ML GaS supported on Nb(110) was studied in ML-r²SCAN+rVV10, where its W_ad (unrelaxed) equals 4.65 J m-2.

Within ML-r²SCAN+rVV10, monolayer PdS2 on Ti(10-11) is found to have a W_ad (unrelaxed) of 7.37 J m-2.

Within ML-r²SCAN+rVV10, monolayer MoTe2 on NiSi2(110) is found to have a W_ad (unrelaxed) of 0.40 J m-2.

ML GaSe supported on Rh(111) was studied in ML-r²SCAN+rVV10, where its W_ad (unrelaxed) equals 1.15 J m-2.

monolayer WSe2 on TiS2 was studied in ML-r²SCAN+rVV10, where its W_ad (unrelaxed) equals 0.31 J m-2.

ML SnSe2 supported on Sn(100) was studied in ML-r²SCAN+rVV10, where its W_ad (unrelaxed) equals 0.70 J m-2.

Within ML-r²SCAN+rVV10, monolayer GeS on CoSi2(111) is found to have a W_ad (unrelaxed) of 1.18 J m-2.

Within ML-r²SCAN+rVV10, monolayer SnSe on Al(110) is found to have a W_ad (unrelaxed) of 1.04 J m-2.

ML GeS supported on Ag(110) was studied in ML-r²SCAN+rVV10, where its W_ad (unrelaxed) equals 0.88 J m-2.

ML MoS2 supported on VS2 was studied in ML-r²SCAN+rVV10, where its W_ad (unrelaxed) equals 0.33 J m-2.

monolayer MoSe2 on ZrC(100) was studied in ML-r²SCAN+rVV10, where its W_ad (unrelaxed) equals 0.56 J m-2.

ML PtSe2 supported on Os(10-10) was studied in ML-r²SCAN+rVV10, where its W_ad (unrelaxed) equals 2.44 J m-2.

monolayer h-BN on Sb(01-12) was studied in ML-r²SCAN+rVV10, where its W_ad (unrelaxed) equals 0.29 J m-2.

Within ML-r²SCAN+rVV10, ML HfSe2 supported on Ir(110) is found to have a W_ad (unrelaxed) of 1.63 J m-2.

Within ML-r²SCAN+rVV10, ML SnS supported on TiTe2 is found to have a W_ad (unrelaxed) of 0.33 J m-2.

ML WSe2 supported on RuO2(110) was studied in ML-r²SCAN+rVV10, where its W_ad (unrelaxed) equals 0.42 J m-2.

ML SnS supported on HfSiS was studied in ML-r²SCAN+rVV10, where its W_ad (unrelaxed) equals 0.35 J m-2.

Within ML-r²SCAN+rVV10, ML MoS2 supported on HfSiS is found to have a W_ad (unrelaxed) of 0.30 J m-2.

monolayer BiOCl on Tl(10-10) was studied in ML-r²SCAN+rVV10, where its W_ad (unrelaxed) equals 0.30 J m-2.

Within ML-r²SCAN+rVV10, ML MoSe2 supported on Pt(100) is found to have a W_ad (unrelaxed) of 1.43 J m-2.

ML h-BN supported on VSe2 was studied in ML-r²SCAN+rVV10, where its W_ad (unrelaxed) equals 0.28 J m-2.

monolayer α-In2Se3 (tetrahedral In down) on Ti3C2Cl2 was studied in ML-r²SCAN+rVV10, where its W_ad (unrelaxed) equals 0.22 J m-2.

monolayer PtTe2 on Os(0001) was studied in ML-r²SCAN+rVV10, where its W_ad (unrelaxed) equals 1.83 J m-2.

Within ML-r²SCAN+rVV10, ML BiOI supported on ZrC(100) is found to have a W_ad (unrelaxed) of 0.38 J m-2.